{"formula": "orthorhombic Ba2CaMnTe4", "sg": "Pmm2", "xc": "ML-r2SCAN and r2SCAN+rVV10", "static dielectric constant": 11.6}
{"formula": "K4ZrTe2Se2", "sg": "I4mm", "xc": "ML-r²SCAN", "static dielectric constant": 7.5}
{"formula": "YMo2O2(Te2O7)2", "sg": "P21/c", "xc": "ML-r2SCAN+U and HSE06", "static dielectric constant": 15.3}
{"formula": "Cd4S7", "sg": "R3", "xc": "ML-r²SCAN", "static dielectric constant": 13.3}
{"formula": "monoclinic Ca2Si5N8", "sg": "Cc", "xc": "ML-r²SCAN", "static dielectric constant": 10.9}
{"formula": "rhombohedral La6WO12", "sg": "R-3", "xc": "ML-r²SCAN", "static dielectric constant": 26.2}
{"formula": "orthorhombic CaAu2P4", "sg": "Fddd", "xc": "ML-r²SCAN", "static dielectric constant": 21.7}
{"formula": "monoclinic MnCrF4", "sg": "P21/c", "xc": "ML-r2SCAN+U and HSE06", "static dielectric constant": 6.6}
{"formula": "cubic ordered Cd0.75Zn0.25Se", "sg": "P-43m", "xc": "ML-HSEsol", "static dielectric constant": 9.4}
{"formula": "tetragonal ordered In0.625Al0.375As", "sg": "P-4", "xc": "ML-HSEsol", "static dielectric constant": 12.3}
{"formula": "triclinic TaFeF6", "sg": "P-1", "xc": "ML-r2SCAN+U and HSE06", "static dielectric constant": 5.68}
{"formula": "Sr6TeO2S3", "sg": "C2/m", "xc": "ML-r2SCAN and r2SCAN+rVV10", "static dielectric constant": 12.1}
{"formula": "K4TiO4", "sg": "P-1", "xc": "ML-HSE06", "static dielectric constant": 7.4}
{"formula": "triclinic Na3Fe2Cu3Ta4O12", "sg": "P-1", "xc": "ML-r2SCAN+U", "static dielectric constant": 17.0}
{"formula": "AgGaSnSe4", "sg": "I-4", "xc": "ML-r2SCAN and r2SCAN+rVV10", "static dielectric constant": 10.5}
{"formula": "cubic Eu2Si2O7", "sg": "Fd-3m", "xc": "ML-PBE0", "static dielectric constant": 16.6}
{"formula": "KCeF4", "sg": "Pnma", "xc": "ML-r2SCAN+U and HSE06", "static dielectric constant": 9.3}
{"formula": "cubic Ca3AsN", "xc": "ML-r²SCAN", "static dielectric constant": 34.2}
{"formula": "monoclinic KB3N2H12", "sg": "C2", "xc": "ML-r²SCAN", "static dielectric constant": 4.59}
{"formula": "rhombohedral Na6VSn9O14", "sg": "R3m", "xc": "ML-r²SCAN", "static dielectric constant": 13.2}
{"formula": "tetragonal SrTe3", "sg": "P-421m", "xc": "ML-r2SCAN and r2SCAN+rVV10", "static dielectric constant": 26.8}
{"formula": "trigonal HgAlAsS4", "sg": "P312", "xc": "ML-r2SCAN and PBEsol+U", "static dielectric constant": 13.4}
{"formula": "tetragonal KCa2GaTe4", "sg": "I-42m", "xc": "ML-HSE06", "static dielectric constant": 10.5}
{"formula": "rhombohedral LiPO3", "sg": "R-3", "xc": "ML-r²SCAN", "static dielectric constant": 7.6}